Surrogate-model predictions

ML-estimated hybrid DFT (HSE06) predicts that substitutional Sb adjacent to the vanadium interstitial in diamond cubic Si has a complex binding energy for (Sb_Si–vanadiumᵢ)⁰ formed from Sb_Si⁺ + vanadiumᵢ⁰ + e⁻ (positive if bound) of 0.34 eV.

ML-hybrid DFT (HSE06) gives interstitial Fe next to interstitial O in bixbyite In2O3 (space group Ia-3) a complex binding energy for neutral pair from neutral constituents (positive if bound) of 1.65 eV.

surrogate hybrid DFT (HSE06) gives C migration by the vacancy mechanism in Ge (space group Fd-3m) (diamond-cubic, on Ge's site, paired with a vacancy of Ge, charge +1) a migration barrier of 2.28 eV.

ML-hybrid DFT (HSE06) gives the (Zn_Be–Liᵢ) defect complex in α-BeO a complex binding energy for (Zn_Be–Liᵢ)²⁺ formed from Zn_Be⁺ + Liᵢ⁺ (positive if bound) of -0.64 eV.